Ca3Mg2Ga2C3Se2S4 (space group P1) / ML-DFT (r2SCAN) / electronic permittivity: 5.33
junction between AlAs1−xSbx (x = 0.5) and gallium phosphide, strained to InAs0.125P0.875 (001) / ML-HSE06 with spin–orbit coupling (remark: this method failed a lab check) / hole barrier from the first layer into the second: -0.03 eV
BaCu3 (space group Pmma) / ML-r2SCAN+rVV10 / formation energy: 0.02 eV/atom
GaAs0.375Sb0.625/In0.375Al0.625As on In0.125Al0.875As(001) / ML-HSE06 with spin–orbit coupling (remark: this method failed a lab check) / hole barrier from the first layer into the second: 0.99 eV